Estimates for ideal, clean interfaces

Compound & Theory & Work of separation [J/m²] \\
\hline
PbI$_2$(0001) (P6$_3$mc) [4H polytype] covered by Na$_2$HgO$_2$(001) (I4/mmm) & ML-estimated r2SCAN+rVV10 & 0.2 \\
P-3m1 BaMg2As2(0001) on P63/mmc MoTe2(0001) & ML-estimated r2SCAN+rVV10 & 0.38 \\